Values estimated by a neural network for materials that may not exist

We ran ML-r2SCAN meta-GGA on a Dy3AlO6(11-20) slab [R-3, rhombohedral] (from the bulk band edges) (remark: 4f levels left out) and found that its electron affinity (EA) is -0.04 eV.
When Na4ScVO5F2 [Cc] is calculated with ML-r2SCAN shifted to the HSE06 gap, the estimated excess of the optical onset over the energy gap is 0.091 eV.
We ran ML-r2SCAN+rVV10 on LaAgN2 [P4/nmm, tetragonal] and found that its max. phonon frequency is 1150 cm-1.
When La2MgIn4Ag2O18 [Ima2, orthorhombic] is calculated with ML-r2SCAN meta-GGA, the vibrational contribution to the free energy at 200 K is 49.1 meV atom⁻¹.
When La2Mo4O15 [P-1, triclinic] is calculated with ML-r2SCAN shifted to the HSE06 gap, the n(589 nm) is 2.11.
We ran ML-r2SCAN meta-GGA on PbBi2O2 [I4/mmm, tetragonal] and found that its wavelength of the dip in R(λ) is 593 nm.
When Cs2AgCoCl6 [Immm, orthorhombic] is calculated with ML-r2SCAN+U+rVV10, the ZPE is 23.2 meV atom⁻¹.
When Sr2ReSiN6 [R-3m] is calculated with ML-r2SCAN meta-GGA, the ħω_p,min is 1.21 eV.